At the ML-DFT (r2SCAN) level, Sr2Hf2Sc2Te2O15 in I-4 shows an elastic tensor component C13 of 86 GPa. According to ML-DFT (r2SCAN), LaMn2Al18Pt2Rh in I41/amd has an elastic tensor component C13 of 66 GPa. At the ML-DFT (r2SCAN) level, MnAg5Si in P4/mmm shows an elastic tensor component C13 of 86 GPa. At the ML-DFT (r2SCAN) level, Y6CoRh5 in Cmmm shows an elastic tensor component C13 of 79 GPa. According to ML-DFT (r2SCAN), TiSiSn in P63mc has an elastic tensor component C13 of 49 GPa. According to ML-DFT (r2SCAN), Ru4Cu3Ge in Pmmm has an elastic tensor component C13 of 185 GPa. According to ML-DFT (r2SCAN), BaSr3Si2 in Pmc21 has an elastic tensor component C13 of 18 GPa. At the ML-DFT (r2SCAN) level, ZrPd4Au7 in P-1 shows an elastic tensor component C13 of 131 GPa. According to ML-r2SCAN+rVV10, K3Ta2S11 in C2/c has an elastic tensor component C13 of 12 GPa. According to ML-DFT (r2SCAN), IrCoPd6 in P4/mmm has an elastic tensor component C13 of 164 GPa. According to ML-r2SCAN+rVV10 and r2SCAN, Ni2GeSe2S in P2/c has an elastic tensor component C13 of 34 GPa. At the ML-r2SCAN+U+rVV10 level, TlW2O2F7 in Pmmn shows an elastic tensor component C13 of 18 GPa. At the ML-DFT (r2SCAN) level, Sc6SrAl5 in Cmmm shows an elastic tensor component C13 of 58 GPa. At the ML-DFT (r2SCAN) level, La2MnNbCu6Ir in I4/mmm shows an elastic tensor component C13 of 81 GPa. At the ML-r2SCAN+rVV10 level, gallium oxychloride (GaOCl) in Pca21 shows an elastic tensor component C13 of 11 GPa. According to ML-DFT (r2SCAN), Pd5BiTe in P4/mmm has an elastic tensor component C13 of 120 GPa. At the ML-DFT (r2SCAN) level, NaZn4P3 in R-3m shows an elastic tensor component C13 of 22 GPa. At the ML-r2SCAN+rVV10 level, Zn11H17NO2 in P21 shows an elastic tensor component C13 of 29 GPa. At the ML-DFT (r2SCAN) level, TiAl2Ga3C9 in P6222 shows an elastic tensor component C13 of 33 GPa. According to ML-DFT (r2SCAN), TaRh3Zn2 in P4/mmm has an elastic tensor component C13 of 179 GPa. At the ML-DFT (r2SCAN) level, ScGa5P6 in C2/m shows an elastic tensor component C13 of 48 GPa. According to ML-r2SCAN+rVV10, Sr2SnTe2S2 in P21/m has an elastic tensor component C13 of 23 GPa. At the ML-r2SCAN+rVV10 level, In3BiTe in C2/m shows an elastic tensor component C13 of 23 GPa. At the ML-r2SCAN+rVV10 level, phosphorus mononitride (PN) in Cm shows an elastic tensor component C13 of 5 GPa. According to ML-DFT (r2SCAN), Sr7Y7Ru6 in P63mc has an elastic tensor component C13 of 25 GPa. According to ML-PBEsol+U, Mn2Fe2GeC2O12 in P3m1 has an elastic tensor component C13 of 82 GPa. At the ML-r2SCAN+rVV10 and r2SCAN level, sodium iodide (NaI) in P63mc shows an elastic tensor component C13 of 10 GPa. At the ML-DFT (r2SCAN) level, Ca2LaYSi2As2Pd10 in P4/mmm shows an elastic tensor component C13 of 90 GPa. At the ML-r2SCAN+U level, P12O29 in P-1 shows an elastic tensor component C13 of 17 GPa. According to ML-r2SCAN+rVV10, Rb5Te3 in I4/m has an elastic tensor component C13 of 7 GPa. According to ML-r2SCAN+rVV10, La9Th4Ge3Te15S in I4/mmm has an elastic tensor component C13 of 28 GPa. At the ML-DFT (r2SCAN) level, Pd3Pt2Rh14Au21 in P31m shows an elastic tensor component C13 of 147 GPa.